Sc₄SnGeS₈ (P2₁), Al at the Ge position (AlGe) | ML-r²SCAN with HSE06 band edges (remark: further charges may be stable) | acceptor ionization energy (0/−1): 1.5 eV
amorphous Si₀.₄₂Al₀.₃₈Ta₀.₂O₁.₃₆₆N₀.₃₆₃ | an ML model of a learned potential | density: 3.9 g/cm^3
Ru3Sn on amorphous HfO2 with 7 O/nm² between them | ML-DFT (r2SCAN) (remark: a learned potential made the glass) | unrelaxed work of separation: 2.2 J/m^2
GeTeSe (C2/c) | ML-r²SCAN+rVV10 | conduction-band effective mass: 0.5 m_0